Output of a DFT surrogate for materials that may not exist:

Q: What does an ML model of a dielectric-dependent hybrid+SOC give for β-Al0.5Ga1.5O3/β-Al0.75In0.5Ga0.75O3 on β-Al0.5Ga1.5O3(001) (remark: this method failed a lab check)?
A: The conduction band offset E_c(second layer) − E_c(first layer) is -0.39 eV.

Task: estimate the ML model of a dielectric-dependent hybrid+SOC result for the junction between β-Al₀.₂₅In₀.₂₅Ga₁.₅O₃ and β-(InₓGa₁₋ₓ)₂O₃ (x = 0.125) on β-Al₀.₂₅Ga₁.₇₅O₃(010) (remark: this method failed a lab check).
Answer: conduction band offset E_c(second layer) − E_c(first layer) -0.23 eV

Task: estimate the ML model of a dielectric-dependent hybrid+SOC result for the junction between β-AlGaO₃ and β-(AlₓIn₁₋ₓ)₂O₃ (x = 0.75) on β-Al₀.₅Ga₁.₅O₃(001) (remark: this method failed a lab check).
Answer: conduction band offset E_c(second layer) − E_c(first layer) -0.15 eV

Q: What does an ML model of a dielectric-dependent hybrid+SOC give for the junction between KTaₓNb₁₋ₓO₃ (x = 0.75) and LaAlO₃ on AgTa₀.₂₅Sb₀.₇₅O₃(001) (remark: this method failed a lab check)?
A: The conduction band offset E_c(second layer) − E_c(first layer) is 2.08 eV.